Surrogate-model predictions

According to ML-estimated HSE06 hybrid DFT, a gallium-on-aluminum substitution next to a rhenium-on-aluminum substitution in w-aluminium nitride has a binding energy of the complex (Fermi energy at the valence band edge, isolated defects minus complex) of -0.13 eV.
According to ML-predicted HSE06 hybrid DFT, C on N's site next to Sc on B's site in h-BN (space group P63/mmc) (remark: shallow levels aren't counted) has a (0/1−) acceptor level above the valence band of 2.59 eV.
At the ML-estimated HSE06 hybrid DFT level, a gallium-on-oxygen antisite defect next to a lithium interstitial in β-gallium sesquioxide shows a binding energy of the complex ((Ga_O–Li_i) (q = +1) from Ga_O (q = 0) + Li_i (q = +1), isolated defects minus complex) of 0.29 eV.
According to ML-estimated HSE06 hybrid DFT, an yttrium-on-lanthanum substitution next to a carbon interstitial in A-lanthanum sesquioxide (remark: shallow levels aren't counted) has a (0/2−) transition level below the conduction band of 1.67 eV.
At the ML-estimated r2SCAN meta-GGA level, vacancy-mediated titanium diffusion on the carbon sublattice in 4H-carborundum (-2 charge state) shows a migration barrier of 4.08 eV.
At the ML-estimated HSE06 hybrid DFT level, interstitial Li next to interstitial vanadium (V, which isn't a vacancy) in tetragonal SrTiO3 (space group I4/mcm) (remark: shallow levels aren't counted) shows a (4+/3+) transition level above the valence band of 1.98 eV.
At the ML-predicted r2SCAN meta-GGA level, interstitial iron diffusion in cuprite red copper oxide (+1 charge state) shows a migration barrier of 0.44 eV.
At the estimated HSE06 hybrid DFT level, C on O's site next to interstitial Cl in monoclinic ZrO2 (space group P21/c) (remark: shallow levels aren't counted) shows a (0/1−) acceptor level below the conduction band of 1.85 eV.